Surrogate-model predictions

formula, symmetry, system, theory, remark, result
Ge, -, substitutional C impurity neighboring vanadium at an interstitial site, surrogate HSE06, shallow levels aren't counted, ε(+/2+) − Ev 0.16 eV
low quartz (SiO2), -, F-on-O substitution next to an interstitial Li atom, ML-HSE06, shallow levels aren't counted, 0/-2 charge-state transition energy above the VBM 7.66 eV
wurtzite AlN, P63mc, interstitial H in the first coordination shell of Fe at a site normally held by Al, ML-HSE06, shallow levels aren't counted, position of the 0/-1 level above the VBM 4.17 eV
3C-SiC, -, one Hf atom in place of a host Si atom paired with Cl at a site normally held by C at nearest-neighbour distance, surrogate HSE06, shallow levels aren't counted, +2/+1 ionization level above the VBM 1.68 eV
β-Si3N4, -, C_Si-Cr_i pair, ML-HSE06, shallow levels aren't counted, thermodynamic charge transition level (+1/0) from the valence band 2.65 eV
quartz-type GeO2, -, Mg occupying one Ge site in the first coordination shell of N at a site normally held by O, surrogate HSE06, shallow levels aren't counted, "0/-1 level, VBM-referenced 3.37 eV"
zinc-blende GaAs, F-43m, complex of substitutional Sr on the Ga sublattice and the Ga vacancy, estimated HSE06, shallow levels aren't counted, -3/-4 thermodynamic level (from VBM) 1.25 eV
hexagonal La2O3, P-3m1, substitutional P on the O sublattice beside F on the O site, ML-predicted HSE06, shallow levels aren't counted, energy of the +6/+4 transition above the valence band top 2.04 eV